Surrogate-model predictions for known or invented materials:

ML-r2SCAN run on Ni6IrCu (Fm-3m) finished: size of the spin polarisation at Fermi level = 60.7 %
ML-r2SCAN+rVV10 run on cubic TmMg(100)/cubic CoAl2O4(100) interface, fit 2 finished: shortest distance across = 2.03 Å
ML-HSE06 + SOC run on junction between Si1−xGex (x = 0.8125) and Si1−xGex (x = 0.25) on Si0.59Ge0.41(001) finished: predicted second layer's gap = 0.94 eV
ML-r2SCAN run on YMgGa5Hg5Ir2 (P4/mmm) finished: reflectance (650 nm) = 60.6 %
ML-r2SCAN run on BaHf4Mn3Co4N4 (Fmmm, orthorhombic) finished: permittivity at 633 nm (ε2) = 17.2
ML-r2SCAN+rVV10 run on ZrTiMnPdIn2 (P21/m, monoclinic) finished: lead of parallel spins over the best other order = -23 meV per magnetic atom
ML-r2SCAN run on Ba2Cd3Sn (Fmmm, orthorhombic) finished: interband ε2 (1.25 eV) = 26.9
ML-r2SCAN run on La2CuMnS5 (Cmc21) finished: hydrostatic bulk modulus = 70 GPa